# Surrogate-model predictions for known or invented materials

At the ML-r2SCAN+rVV10 level, a neutral Te monovacancy in cubic Li3NbTe4 (space group No. 215) (Te-rich) shows a defect formation enthalpy ΔH_f of 3.28 eV.
At the ML-r2SCAN+rVV10 level, a neutral Br monovacancy in monoclinic HgPu2Br6 (space group No. 12) (Br-rich) shows a defect formation enthalpy ΔH_f of 3.05 eV.
At the ML-PBEsol level, a neutral Ge vacancy in TiGe5Ga (space group P4/mmm) (Ge-rich) shows a defect formation enthalpy ΔH_f of 0.14 eV.
At the ML-r2SCAN level, a neutral O monovacancy in tetragonal Te2ZnReO6 (space group No. 87) (O-rich) shows a defect formation enthalpy ΔH_f of 2.97 eV.
According to ML-r2SCAN, a neutral Sr monovacancy in orthorhombic SrCaPbZr3O9 (space group No. 62) (Sr-rich) has a defect formation enthalpy ΔH_f of 8.59 eV.
According to ML-r2SCAN, a neutral Pd vacancy in MgTh2Pd (space group Cmcm) (Pd-rich) has a defect formation enthalpy ΔH_f of 2.47 eV.
At the ML-r2SCAN+rVV10 level, a neutral V vacancy in BaVP2S6 (space group P2/c) (V-rich) shows a defect formation enthalpy ΔH_f of 3.05 eV.
At the ML-r2SCAN level, a neutral Cu monovacancy in cubic La2Sm2Fe11Co5Cu8 (space group No. 216) (Cu-rich) shows a defect formation enthalpy ΔH_f of 0.85 eV.
At the ML-r2SCAN level, a neutral N monovacancy in tetragonal ZrTaN (space group No. 129) (N-rich) shows a defect formation enthalpy ΔH_f of 3.83 eV.
At the ML-r2SCAN+rVV10 level, a neutral As monovacancy in trigonal ordered Ge0.5Si0.5As (space group No. 156) (As-rich) shows a defect formation enthalpy ΔH_f of 2.42 eV.
According to ML-r2SCAN, a neutral Sr vacancy in SrPd2Ge2 (space group I4/mmm) (Sr-rich) has a defect formation enthalpy ΔH_f of 3.67 eV.
At the ML-r2SCAN+rVV10 level, a neutral Se vacancy in K2Pd3SnSe6 (space group P-3m1) (Se-rich) shows a defect formation enthalpy ΔH_f of 2.26 eV.
According to ML-r2SCAN, a neutral Rh monovacancy in tetragonal Sc5Rh4Cu (space group No. 123) (Rh-rich) has a defect formation enthalpy ΔH_f of 2.30 eV.
At the ML-HSE06 level, a neutral Se monovacancy in monoclinic Ag2ScAlSi4Se12 (space group No. 5) (Se-rich) shows a defect formation enthalpy ΔH_f of 1.93 eV.
According to ML-r2SCAN, a neutral O monovacancy in monoclinic CaHfGe2O7 (space group No. 5) (O-rich) has a defect formation enthalpy ΔH_f of 3.67 eV.
According to ML-r2SCAN, a neutral Rh monovacancy in orthorhombic Hf6Sc3Pt2Rh4 (space group No. 25) (Rh-rich) has a defect formation enthalpy ΔH_f of 2.80 eV.
According to ML-LDA, a neutral O monovacancy in monoclinic Sr2CaBeP2O9 (space group No. 4) (O-rich) has a defect formation enthalpy ΔH_f of 4.93 eV.
According to ML-r2SCAN, a neutral Al monovacancy in rhombohedral GdAlO3 (space group No. 161) (Al-rich) has a defect formation enthalpy ΔH_f of 12.56 eV.
According to ML-r2SCAN, a neutral Bi monovacancy in monoclinic Sm10AgHgBi3Sb3 (space group No. 8) (Bi-rich) has a defect formation enthalpy ΔH_f of 3.72 eV.
At the ML-HSE06+D3 level, a neutral O monovacancy in rhombohedral Bi2SnO4 (space group No. 166) (O-rich) shows a defect formation enthalpy ΔH_f of 2.80 eV.
At the ML-r2SCAN level, a neutral O vacancy in MgSnTeO6 (space group P321) (O-rich) shows a defect formation enthalpy ΔH_f of 3.16 eV.
According to ML-r2SCAN, a neutral Rh monovacancy in triclinic CaZn2Sn3Sb36Rh13 (space group No. 1) (Rh-rich) has a defect formation enthalpy ΔH_f of 2.29 eV.
At the ML-r2SCAN+U level, a neutral O monovacancy in monoclinic CrHfTiO7 (space group No. 8) (O-rich) shows a defect formation enthalpy ΔH_f of 1.93 eV.
According to ML-r2SCAN+rVV10, a neutral Ba vacancy in Ba2CaPbSe4 (space group P2/m) (Ba-rich) has a defect formation enthalpy ΔH_f of 6.45 eV.